Cs3La2Sn8Au3 [P1]; ML-DFT-r2SCAN; rigidity modulus 14.0 GPa
MgZn3S4 [C2]; ML-DFT-PBEsol; rigidity modulus 28.7 GPa
Pd3Pt4Se2S18 [R3]; ML-r2SCAN+rVV10; rigidity modulus 25.2 GPa
Rb6YSb3 [Ibam]; ML-DFT-r2SCAN; rigidity modulus 5.9 GPa
K2Rb2Sr4UMoO12 [C2/m]; ML-DFT-r2SCAN; rigidity modulus 31.8 GPa
KTi6Zn2Ru4O5 [C222]; ML-DFT-r2SCAN; rigidity modulus 53 GPa
K8CaGe2F8 [P1]; ML-DFT-r2SCAN; rigidity modulus 11.8 GPa
Sr2NbRh4As3 [P-4m2]; ML-DFT-r2SCAN; rigidity modulus 48.2 GPa